ML-HSE06 + spin-orbit coupling predicts that the interface of Al₀.₂₅In₀.₇₅As with InP₀.₈₇₅As₀.₁₂₅, pseudomorphic on AlAs₀.₄₃₇₅Sb₀.₅₆₂₅(001) (remark: this method failed a lab check) has a conduction band lineup (second layer measured from the first layer) of 0.07 eV.

ML-HSE06 + spin-orbit coupling gives the interface of Ge with In₀.₃₇₅Ga₀.₆₂₅As₀.₃₇₅P₀.₆₂₅, pseudomorphic on GaAs(001) (remark: this method failed a lab check) a conduction band lineup (second layer measured from the first layer) of 0.05 eV.

ML-HSE06 + spin-orbit coupling predicts that the interface of In₀.₂₅Ga₀.₇₅As₀.₃₁₂₅Sb₀.₆₈₇₅ with GaSb₀.₉₃₇₅As₀.₀₆₂₅, pseudomorphic on InP(001) (remark: this method failed a lab check) has a conduction band lineup (second layer measured from the first layer) of 0.36 eV.

ML-HSE06 + spin-orbit coupling gives the interface of In₀.₄₃₇₅Ga₀.₅₆₂₅P₀.₁₈₇₅Sb₀.₈₁₂₅ with AlSb₀.₈₇₅As₀.₁₂₅, pseudomorphic on GaSb(001) (remark: this method failed a lab check) a conduction band lineup (second layer measured from the first layer) of 0.65 eV.

ML-HSE06 + spin-orbit coupling predicts that the interface of Ga₀.₅₆₂₅Al₀.₄₃₇₅Sb with GaSb, pseudomorphic on InSb(001) (remark: this method failed a lab check) has a conduction band lineup (second layer measured from the first layer) of -0.36 eV.

ML-HSE06 + spin-orbit coupling predicts that Zn0.375Cd0.625Se/GaAs0.125Sb0.875 on GaSb(001) (remark: this method failed a lab check) has a conduction band lineup (second layer measured from the first layer) of 0.32 eV.

ML-HSE06 + spin-orbit coupling gives the interface of MgSe₀.₅₆₂₅S₀.₄₃₇₅ with Zn₀.₁₈₇₅Mg₀.₈₁₂₅S₀.₃₁₂₅Se₀.₄₃₇₅Te₀.₂₅, pseudomorphic on MgS₀.₈₇₅Se₀.₁₂₅(001) (remark: this method failed a lab check) a conduction band lineup (second layer measured from the first layer) of -0.12 eV.

ML-HSE06 + spin-orbit coupling gives the interface of Ge₀.₉₀₆₂₅Si₀.₀₉₃₇₅ with Si, pseudomorphic on GaAs(001) (remark: this method failed a lab check) a conduction band lineup (second layer measured from the first layer) of -0.72 eV.

ML-HSE06 + spin-orbit coupling predicts that the interface of Ga₀.₅Al₀.₅N with Al₀.₉₃₇₅In₀.₀₆₂₅N, pseudomorphic on Al₀.₈₁₂₅Ga₀.₁₈₇₅N(0001) (remark: this method failed a lab check) has a conduction band lineup (second layer measured from the first layer) of 0.36 eV.

ML-HSE06 + spin-orbit coupling gives the interface of Ge₀.₆₅₆₂₅Si₀.₃₄₃₇₅ with Ge₀.₇₅Si₀.₂₅, pseudomorphic on Si₀.₅Ge₀.₅(001) (remark: this method failed a lab check) a conduction band lineup (second layer measured from the first layer) of 0.04 eV.

ML-HSE06 + spin-orbit coupling gives In0.5Al0.5As/In0.625Al0.375As0.4375P0.5625 on InP(001) (remark: this method failed a lab check) a conduction band lineup (second layer measured from the first layer) of 0.07 eV.

ML-HSE06 + spin-orbit coupling gives the interface of Ga₀.₉₃₇₅In₀.₀₆₂₅As with ZnSe, pseudomorphic on GaAs₀.₈₇₅P₀.₁₂₅(001) (remark: this method failed a lab check) a conduction band lineup (second layer measured from the first layer) of 0.17 eV.

ML-HSE06 + spin-orbit coupling gives the interface of InSb₀.₀₆₂₅As₀.₉₃₇₅ with Al₀.₄₃₇₅Ga₀.₅₆₂₅As₀.₀₆₂₅Sb₀.₉₃₇₅, pseudomorphic on In₀.₅₅Ga₀.₄₅As(001) (remark: this method failed a lab check) a conduction band lineup (second layer measured from the first layer) of 1.13 eV.

ML-HSE06 + spin-orbit coupling predicts that Zn0.375Cd0.625Se/Hg0.3125Cd0.6875S0.875Se0.125 on InP(001) (remark: this method failed a lab check) has a conduction band lineup (second layer measured from the first layer) of -0.51 eV.

ML-HSE06 + spin-orbit coupling gives the interface of Ga₀.₅₆₂₅Al₀.₄₃₇₅As with In₀.₅Al₀.₅As₀.₂₅P₀.₇₅, pseudomorphic on GaAs(110) (remark: this method failed a lab check) a conduction band lineup (second layer measured from the first layer) of -0.24 eV.

ML-HSE06 + spin-orbit coupling predicts that the interface of Ga₀.₅₆₂₅In₀.₄₃₇₅Sb with Ga₀.₈₇₅Al₀.₁₂₅Sb, pseudomorphic on InP(110) (remark: this method failed a lab check) has a conduction band lineup (second layer measured from the first layer) of 0.27 eV.